Estimates, from a fitted model

For each compound: ML-estimated bulk modulus B [GPa]; ML-estimated Debye temperature [kelvin]
Na3VO8, 40.7 392
MgTe1.84C0.16, 33.5 185
Ti2BTe, 124 408
Fe0.8Al2.2O4, 211 743
Pt4Ce5, 74 155
CaPtC4, 77 319
MgPdBi, 79 218
Lu6Te23, 37.7 162
CeAuPb, 74 182
Mo5GaB2, 264 480
Sm1.95Bi0.05Ir2O7, 199 393
CaFe3.6Br0.4P12, 136 659
NH4Rh4O6Cl (P6/mmm, No. 191), 98 372
Au0.2Pd0.8Te2, 63 205
Al2Si0.935O4.408F1.35H0.65, 142 798
Ga0.9Fe0.1PO4, 43.8 414
Ca1.01Sn1.01Fe0.01Ge0.882Ru0.098O5, 119 439
CeFeIn5, 74 222
Mo3Sb5.78Te1.22, 112 276
Sr3Mg2In6Si2O18, 128 427
Ba3LaCoReW0.9Mo0.1O12, 108 326
Si0.96P0.04C, 211 1088
Ti2AlC0.73N0.27, 149 700
FC0.8712Te0.0088, 8.7 215